ML estimates for real and hypothetical materials (not simulated directly):

1. Fm-3m Pb(110) on F-43m AlAs(110): ML-r2SCAN+rVV10 with HSE06 band edges (remark: this method failed a lab check) p-type Schottky barrier height 0.94 eV
2. monoclinic Sc2CoGe2 (space group No. 12): ML-r²SCAN RMS Fermi velocity 2.37 ×10⁵ m/s
3. rhombohedral Gd3TiCo7Ge3 (space group No. 160): ML-r²SCAN width of the hyperbolic frequency range 0.000 eV
4. orthorhombic Y2RhCu3 (space group No. 69): ML-r²SCAN bulk modulus under hydrostatic loading 93 GPa
5. tetragonal Pd5AgSb (space group No. 123): ML-r²SCAN RMS Fermi velocity 7.15 ×10⁵ m/s
6. InxGa1−xN (x = 0.0625)/InN heterojunction, coherently strained to (0001)-oriented GaN: ML-HSE06 with spin–orbit coupling estimated band gap of In0.0625Ga0.9375N 2.97 eV
7. GeVO4 (space group C2/m): ML-r2SCAN+U and HSE06 optical birefringence 0.277
8. Y3Ca2Al9 (space group I4/m): ML-r²SCAN Im ε_inter at ħω = 0.75 eV 40.4